cubic YB6(110)/monoclinic LaNbO4(110) Schottky contact
functional: ML-r2SCAN+rVV10 with HSE06 band edges
remark: this method failed a lab check
Schottky barrier Φn: 1.23 eV

P42/mnm RuO2(101) on I-43d Bi4Si3O12(100)
functional: ML-r2SCAN+rVV10 with HSE06 band edges
remark: this method failed a lab check
Schottky barrier Φn: 2.59 eV

P63/mmc Ho(10-11) on P-31m SrSb2O6(11-20)
functional: ML-r2SCAN+rVV10 with HSE06 band edges
remark: this method failed a lab check; 4f levels left out
Schottky barrier Φn: 0.33 eV

B1 LaBi(100)/cubic GaP(110) Schottky contact
functional: ML-r2SCAN+rVV10 with HSE06 band edges
remark: this method failed a lab check
Schottky barrier Φn: 1.13 eV

face-centered cubic Au(111)/A-Nd2O3(0001) Schottky contact
functional: ML-r2SCAN+rVV10 with HSE06 band edges
remark: this method failed a lab check; 4f levels left out
Schottky barrier Φn: 2.92 eV

cubic CoAl(110)/orthorhombic Sr3GeO(100) Schottky contact
functional: ML-r2SCAN+rVV10 with HSE06 band edges
remark: this method failed a lab check
Schottky barrier Φn: 0.86 eV

CuAu-type NbIr(110)/B2 TlCl(110) Schottky contact
functional: ML-r2SCAN+rVV10 with HSE06 band edges
remark: this method failed a lab check
Schottky barrier Φn: 0.04 eV

cubic Ca(100)/orthorhombic perovskite YScO3(001) Schottky contact
functional: ML-r2SCAN+rVV10 with HSE06 band edges
remark: this method failed a lab check
Schottky barrier Φn: 2.03 eV